At the ML-r2SCAN with HSE06 band edges level, the 6H-SiC (0001)/TiNi interface (remark: this method failed a lab check) shows a ΦBn of 0.83 eV.
According to ML-r2SCAN with HSE06 band edges, the H-terminated diamond (111)/ZrNi2Si2 interface (remark: this method failed a lab check) has a ΦBn of 4.70 eV.
According to ML-r2SCAN with HSE06 band edges, the ZnO (000-1)/PtBi2 interface (remark: this method failed a lab check) has a ΦBn of 0.78 eV.
According to ML-r2SCAN with HSE06 band edges, the BeTe (001)/MoIr3 interface (remark: this method failed a lab check) has a ΦBn of 2.21 eV.
At the ML-r2SCAN with HSE06 band edges level, the Cd2SeTe (001)/WIr3 interface (remark: this method failed a lab check) shows a ΦBn of 0.20 eV.
According to ML-r2SCAN with HSE06 band edges, the AlGaAs2 (110)/Rh2Ge interface (remark: this method failed a lab check) has a ΦBn of 0.88 eV.
At the ML-r2SCAN with HSE06 band edges level, the BeTe (110)/WIr interface (remark: this method failed a lab check) shows a ΦBn of 1.69 eV.
According to ML-r2SCAN with HSE06 band edges, the AlGaN2 (000-1)/MoNi3 interface (remark: this method failed a lab check) has a ΦBn of 2.37 eV.
At the ML-r2SCAN with HSE06 band edges level, the 3C-SiC (110)/Pt3Sn interface (remark: this method failed a lab check) shows a ΦBn of 0.61 eV.
According to ML-r2SCAN with HSE06 band edges, the CdTe (001)/Ir2Si interface (remark: this method failed a lab check) has a ΦBn of 0.53 eV.
According to ML-r2SCAN with HSE06 band edges, the InAlAs2 (001)/Zr2Ga interface (remark: this method failed a lab check) has a ΦBn of 0.45 eV.
According to ML-r2SCAN with HSE06 band edges, the Ge (110)/PtSn2 interface (remark: this method failed a lab check) has a ΦBn of 0.67 eV.